Ga2O3(100) (C2/m) deposited on HfO2(111) (P21/c) by ML-r2SCAN+rVV10 → potential step due to the interface dipole 0.0 eV
Tl3Pu2Br9 (P-3m1) by ML-r2SCAN+rVV10 → estimated band gap including spin-orbit coupling 0.9 eV
K3Sc4H3S9 (#164) by ML-r2SCAN and r2SCAN+rVV10 → optical polarizability 53 Å³ per formula unit
Cs4HgP2S8 (P-1), neutral P vacancy by ML-r2SCAN+rVV10 → change in total cell magnetization due to one vacancy 0.97 μ_B
Fe5Hf7 (#123) by ML-r2SCAN → volume per atom 17 Å3/atom
Mn(FeO2)2(AsBr6)2 (#43) by ML-r2SCAN+U shifted to the HSE06 gap → n(0) 2.0
BaScAgSe3 (#63) by ML-r2SCAN+rVV10 shifted to the HSE06 gap → threshold energy for direct absorption of 10 per micrometer 2.9 eV
C22H28I2N4O2PtSe2 (P-1) by ML-r2SCAN+rVV10 shifted to the HSE06 gap → Δn(λ → ∞) 0.3
Rh(111) on a rock salt-structured TaC(001) substrate by ML-r2SCAN+rVV10 (remark: this method failed a lab check) → work of adhesion Wad (at most 2γ_metal) 3.9 J m-2
Zr12Te15Mo3Os (#5) by ML-r2SCAN → volume magnetization μ0M 0.01 T
RhNbSe (#198) by ML-r2SCAN → maximum longitudinal piezoelectric voltage coefficient 14 mV m/N
Se8Sn3 (#166) by ML-r2SCAN → reflectivity at 550 nm 36 %